# Values estimated by a neural network for materials that may not exist (not first-principles results)

We ran ML-r2SCAN on a (010)-oriented surface of Hf2C [Pbcn, No. 60] and found that its surface energy is 2.50 J/m^2. We ran ML-r2SCAN+rVV10 on Pt (001) on Ti-terminated Ti2SC (0001) (remark: this method failed a lab check) and found that its work of separation (WoS) is 6.10 J/m^2. When the Ga0.1875Al0.8125P/CdTe heterojunction, (001) orientation, at the in-plane lattice constant of AlP0.3125Sb0.6875 is calculated with ML-HSE06 with spin–orbit coupling (remark: this method failed a lab check), the hole barrier from Al0.8125Ga0.1875P into CdTe is -0.68 eV. When C12H8CoN4 [C2/c, No. 15] is calculated with ML-r2SCAN+rVV10, the conduction-band effective mass is 10.0 m₀. When Ti4P3 on InGaAs2(001) is calculated with ML-r2SCAN with HSE06 band edges (remark: this method failed a lab check), the n-SBH is -0.02 eV. When Al on Sn's site in BaSn2O3 [C2/c] is calculated with ML-r2SCAN with HSE06 band edges (remark: further charges may be stable), the transition level ε(0/−1) measured from the VBM is 1.31 eV. We ran ML-r2SCAN on the interface between Ti3In and amorphous ZrO2, with 2 interfacial O atoms per nm² (remark: a learned potential made the glass) and found that its W_sep (unrelaxed) is 3.76 J/m^2. We ran ML-HSE06 with spin–orbit coupling on the GaSb0.25As0.75/Al0.375In0.625As heterojunction, (001) orientation, at the in-plane lattice constant of GaSb (remark: this method failed a lab check) and found that its hole barrier from GaAs0.75Sb0.25 into In0.625Al0.375As is 0.51 eV. We ran ML-r2SCAN on a (0001)-oriented surface of Ca2MgH6 [P-3m1, No. 164] and found that its ionization potential (IP) is 4.32 eV. When LuTaSi2 [Pnma, No. 62] is calculated with ML-HSE06, the estimated band gap Eg is 0.00 eV. When Ag6Zn3(BO3)4 [P-1, No. 2] is calculated with ML-r2SCAN, the bulk modulus B is 82 GPa. When amorphous Sn35Ge35Te30 is calculated with ML-r2SCAN+rVV10 (remark: a learned potential made the glass), the mass density is 5.80 g/cm3. When CdO (100)/AlP (110) is calculated with ML-r2SCAN+rVV10 with HSE06 band edges, the hole barrier from CdO into AlP is -1.10 eV. When the β-Al1.25In0.5Ga0.25O3/β-Ga1.25Al0.75O3 heterojunction, (−201) orientation, at the in-plane lattice constant of β-Al1.25In0.5Ga0.25O3 is calculated with an ML model of a dielectric-dependent hybrid with spin–orbit coupling (remark: this method failed a lab check), the electron barrier from β-Al1.25In0.5Ga0.25O3 into β-Al0.75Ga1.25O3 is -0.12 eV. We ran ML-HSE06 with spin–orbit coupling on the Ga0.875In0.125As/Al0.5Ga0.5As0.4375Sb0.5625 heterojunction, (001) orientation, at the in-plane lattice constant of GaAs (remark: this method failed a lab check) and found that its electron barrier from In0.125Ga0.875As into Al0.5Ga0.5As0.4375Sb0.5625 is 0.39 eV. We ran ML-r2SCAN+rVV10 with HSE06 band edges on monolayer α-In2Se3 (octahedral In down) on Bi(01-12) (remark: this method failed a lab check) and found that its n-SBH is -0.43 eV. We ran ML-r2SCAN+rVV10 on R-3m PtCoO2(0001) on Fd-3m Co3O4(110) (remark: this method failed a lab check) and found that its work of interfacial separation is 3.78 J/m^2. We ran ML-r2SCAN on a neutral O vacancy in Rb2Ti3O7 [P21/m] (O-rich) and found that its formation energy is 5.70 eV. We ran ML-r2SCAN+rVV10 on C14H14O7Zn [P21] and found that its conduction-band effective mass is 6.3 m₀. When ScPdSb (110)/Rh2O3 (010) is calculated with ML-r2SCAN+rVV10 with HSE06 band edges, the hole barrier from ScPdSb into Rh2O3 is 1.54 eV. We ran ML-r2SCAN on LaRh3 [Pm-3m, No. 221] and found that its αV/3 at room temperature is 12.5 ppm/K. When Sc3MnZn2 [P4/mmm, No. 123] is calculated with ML-r2SCAN, the estimated band gap Eg is 0.00 eV. When the point defect Li_{Sr} in BaSrCa2Te4 [P2/m, No. 10] is calculated with ML-DD-RSH-CAM (remark: further charges may be stable), the transition level ε(0/−1) measured from the VBM is 0.22 eV. We ran ML-r2SCAN+rVV10 on Al (001) on PdSi (111) (remark: this method failed a lab check) and found that its work of separation (WoS) is 2.29 J/m^2.